Machine-learned estimates follow: all values approximate what the named method would give, and none is a calculation or measurement. Some random noise has been added.

As for the Nb(110)/Ta-ended Ta2B(001) (CuAl2 structure) interface after the addition of a sheet density of 4.5e14 N atoms per cm² (remark: this method has passed no lab check, and failed one on pairs that react), the relaxed work of separation (impurity left on the energetically preferred surface) with ML-r2SCAN+rVV10 comes out at 4.6 J/m2.
The entry for the Se-on-S substitution and the Si-on-S substitution on neighbouring sites in bulk 2H-WS2 (remark: all defects neutral) records the ML-HSE06 defect-pair binding energy as 0.1 eV.
The relaxed work of separation (cost per unit area of detaching the film, with the impurity on the more favourable face) obtained with ML-r2SCAN+rVV10 for the NiAl(110)/LaScO3(100) (orthorhombic perovskite structure) stack with 9.8 atoms of H per square nanometre between the layers (remark: this method failed a lab check: a work of adhesion's change between two substrates) is 1.43 J/m2.
For Mo-ended rhombohedral MoB2-type MoB2(0001) covered first with H impurities at 9.1e14 cm⁻² and then with Au(111) (remark: not checked against measurements), the work of separation (relaxed, with the impurity staying on whichever surface gives the lower energy) expected from ML-r2SCAN is 1.84 J/m².
For Cr at a site normally held by Ge as a nearest neighbour of Y at a site normally held by Si in SiGe, ML-HSE06 gives the pair binding energy (energy of the isolated neutral defects minus that of the neutral pair) as 1.95 eV.
In ML-HSE06, the pair dissociation energy (energy needed to split the neutral pair into isolated neutral defects) associated with an interstitial Al atom in the first coordination shell of the Cu interstitial in WSe2 (P63/mmc) is 0.65 eV.
The ML-HSE06 binding energy (drop in energy from two distant neutral defects to one neutral pair) for one W atom in an interstitial position paired with one Co atom in place of a host Ca atom at nearest-neighbour distance in fluorite CaF2 is about 3.3 eV.
At the ML-r2SCAN+rVV10 level, the relaxed separation energy per unit area for Pd(001) on CdF2(111) (fluorite structure) with C at 1/4 monolayer coverage trapped beneath the film (remark: this method failed a lab check: a work of adhesion's change between two substrates) is 0.8 J/m².
Using ML-r2SCAN, we find that the interfacial segregation energy (energy at the preferred interface site, taking the semiconductor interior as zero) for an extra Fe atom between lattice sites sitting between the Lu5Si3 (relaxed from COD 7222809) film and the Si(001) surface (remark: an idealized interface) is about -2.52 eV.
Note on Se on the O sublattice and substitutional Mg on the Zr site in adjacent positions in the Hf0.5Zr0.5O2 in hafnia's polar orthorhombic form, with Hf and Zr in alternate (001) planes lattice: pair stabilization energy (energy saved by combining two neutral defects into a neutral complex) with ML-HSE06 is 1.8 eV.
For an interface between NbPtSi and Ge(001) containing an interstitial Hf atom (remark: an idealized interface), the ML-r2SCAN segregation energy (negative when the best interface site is more stable than a site inside the semiconductor) is -3.5 eV.
